Surrogate-model predictions

surrogate r2SCAN+rVV10 predicts that the ThN (100)/BiOI (001) interface (remark: this method failed a lab check: work of separation) has a work of separation of 0.99 J/m².